Machine-learning estimates.

- rhombohedral Rb2BaMo2O8 (rubidium barium molybdenum oxide) (R-3m): ML-DFT-r2SCAN hole mass 5.8 mₑ
- rhombohedral Cs3VCl6 (cesium vanadium chloride) (R-3c): ML-r²SCAN+U+rVV10 hole mass 19.6 mₑ
- triclinic C19H13BrO (P-1): ML-r²SCAN+rVV10 hole mass 7.9 mₑ
- monoclinic S16H6Cl2N4 (P21/c): ML-r²SCAN+rVV10 hole mass 4.2 mₑ
- orthorhombic Na2HfGeO5 (Cmc21): ML-r²SCAN+rVV10 hole mass 2.81 mₑ
- tetragonal potassium aluminium tetrafluoride (I4/mcm): ML-DFT-r2SCAN hole mass 10.0 mₑ
- rhombohedral Ba3Nd2Te6Pt3O30 (R3): ML-DFT-r2SCAN hole mass 9.1 mₑ
- triclinic SiF4·3H2O (P-1): ML-r²SCAN+rVV10 hole mass 17.0 mₑ
- orthorhombic CsNaAsPN (Pmc21): ML-r²SCAN+rVV10 hole mass 0.97 mₑ
- MgTi3V2Si2O16 (C2/m): ML-DFT-r2SCAN hole mass 4.1 mₑ
- monoclinic Ho2VO4(PO4) (P21/c): ML-DFT-r2SCAN hole mass 5.8 mₑ
- rhombohedral C8H4F4N2O (R-3): ML-r²SCAN+rVV10 hole mass 9.1 mₑ